Estimated by a model fitted to DFT

1. film of TiRu(100) [Pm3̄m] on ScAs(100) [Fm3̄m]: surrogate r2SCAN+rVV10 work of separation W_sep 2.8 J/m^2
2. film of Pd(110) [Fm3̄m] on Ti₂AlN(0001) [P6₃/mmc]: surrogate r2SCAN+rVV10 work of separation W_sep 5.3 J/m^2
3. film of SrSn(111) [Cmcm] on ThNi₂(101̄1) [P6/mmm]: surrogate r2SCAN+rVV10 work of separation W_sep 1.6 J/m^2
4. film of Cr₅B₃(001) [I4/mcm] on Zn(101̄0) [P6₃/mmc]: surrogate r2SCAN+rVV10 work of separation W_sep 3.9 J/m^2